Predictions of a model fitted to DFT for materials that may not exist (not first-principles results).

ML-r2SCAN+rVV10 with HSE06 band edges run on tetragonal Bi2OS2(001) with a hexagonal NbN(10-12) overlayer (remark: this method failed a lab check) finished: n-type Schottky barrier height = -0.43 eV
ML-r2SCAN+rVV10 run on amorphous Ta66Ti34 oxide (remark: a learned potential made the glass) finished: modulus of elasticity = 98 GPa
ML-r2SCAN+rVV10 run on rhombohedral NaScMn2H4F4 (space group R3m, rhombohedral) finished: predicted band-gap energy = 2.00 eV
ML-DFT-r2SCAN run on ZnSeO3 (space group Pbca) finished: orientation-averaged linear expansion coefficient α(300 K) = 11.8 ×10⁻⁶ K⁻¹
ML-DD-r2SCANH with spin-orbit coupling run on tetragonal KInS2 (space group I4/mcm, tetragonal) finished: predicted band-gap energy = 4.01 eV
ML-r2SCAN+rVV10 run on monoclinic Fr2Rb6LiTc3BiBr24 (space group P21/c, monoclinic) finished: predicted band-gap energy = 1.67 eV
ML-DD-RSH-CAM run on Cu2Ga2SeS3 (space group C2), N on S's site (remark: further charges may be stable) finished: transition level ε(0/-1) measured from the VBM = 1.06 eV
ML-DFT-r2SCAN run on Li3LaPd2 (space group P6/mmm) finished: predicted band-gap energy = 0.00 eV